Machine-learning estimates for materials that may not exist (not calculations)

monoclinic NiITe [P2<sub>1</sub>/c, #14] was studied in ML-r2SCAN, where its ω<sub>p</sub> equals 2.24 eV.
trigonal La<sub>2</sub>Ni<sub>3</sub>CuSi<sub>2</sub> [P3m1, #156] was studied in ML-r2SCAN, where its ω<sub>p</sub> equals 4.33 eV.
Within ML-r2SCAN, Sc3Zr4In [I4/mmm] is found to have an ω<sub>p</sub> of 2.61 eV.
Within ML-r2SCAN, monoclinic FeNAu<sub>6</sub> [C2/m, #12] is found to have an ω<sub>p</sub> of 3.94 eV.
Within ML-r2SCAN, monoclinic Sc<sub>4</sub>Ti<sub>2</sub>Al<sub>3</sub>Sn<sub>3</sub> [C2/c, #15] is found to have an ω<sub>p</sub> of 1.94 eV.
orthorhombic PdSe<sub>2</sub>Si [Cmcm, #63] was studied in ML-r2SCAN, where its ω<sub>p</sub> equals 1.93 eV.
rhombohedral TmNb<sub>2</sub>AlZn<sub>3</sub>Cu<sub>2</sub> [R3, #146] was studied in ML-r2SCAN, where its ω<sub>p</sub> equals 1.94 eV.
Within ML-r2SCAN, cubic Sr<sub>2</sub>Ca<sub>6</sub>RhPt [Fm-3m, #225] is found to have an ω<sub>p</sub> of 3.17 eV.
Within ML-r2SCAN, trigonal Sc<sub>4</sub>TiSb<sub>2</sub>N [P-3m1, #164] is found to have an ω<sub>p</sub> of 2.12 eV.
tetragonal MgGa<sub>12</sub>Al<sub>3</sub> [P4/mmm, #123] was studied in ML-r2SCAN, where its ω<sub>p</sub> equals 9.22 eV.
tetragonal Nd<sub>2</sub>CdSb<sub>4</sub> [P-4m2, #115] was studied in ML-r²SCAN+rVV10, where its ω<sub>p</sub> equals 4.23 eV.
Within ML-r2SCAN, La5Sn3Cl [P63/mcm] is found to have an ω<sub>p</sub> of 1.35 eV.